# Surrogate-model predictions (not calculations)

ML-r2SCAN+rVV10 run on Bi2Sn2O7 (110) (Fd-3m) on top of MgO (100) (Fm-3m) (remark: this method failed a lab check) finished: interfacial work of separation = 0.66 J m-2
ML-r2SCAN+rVV10 run on Ba3P2O8 (0001) (R-3m) on top of Ni3P (110) (I-4) (remark: this method failed a lab check) finished: interfacial work of separation = 0.55 J m-2
ML-r2SCAN+rVV10 run on Fm-3m HoTe(100) on P63mc GaN(10-10) (remark: this method failed a lab check) finished: interfacial work of separation = 1.62 J m-2
ML-r2SCAN+rVV10 run on P63/mmc Nd(0001) on P-3m1 BaMg2P2(0001) (remark: this method failed a lab check) finished: interfacial work of separation = 1.48 J m-2